Neural-network predictions for real and hypothetical materials.

With an ML model of the study of a defect (r2SCAN+rVV10, against HSE06's band edges), we obtain for an interstitial chlorine atom (Cl$_{i}$) in MgPTe$_3$ in No. 148 (remark: further charges may be stable) a formation energy of the defect with the Fermi level at mid-gap, under growth conditions that favour it of 1.70 eV.
With an ML model of the study of a defect (r2SCAN+rVV10, against HSE06's band edges), we obtain for a vanadium substitutional on sodium in ScGdNaKS$_4$ in No. 11 (remark: further charges may be stable) a formation energy of the defect with the Fermi level at mid-gap, under growth conditions that favour it of 0.16 eV.
With ML-r2SCAN with HSE06 band edges, we obtain for a phosphorus vacancy defect (Vac$_{P}$) in Ga$_4$As$_3$P in No. 215 (Δμ at the growth limit of lowest defect ΔH$_f$) (remark: further charges may be stable) a formation energy with the Fermi level at midgap of 2.75 eV.
With ML-r2SCAN with HSE06 band edges, we obtain for Al on Zr's site in Bi2ZnZrS6 in R3 (in the growth that favours it most) (remark: further charges may be stable) a formation energy with the Fermi level at midgap of 0.31 eV.